Q: What does ML-r²SCAN+rVV10 give for Sr₂MgCu₂ (R3̄m)?
A: The magnetisation is 0.027 T.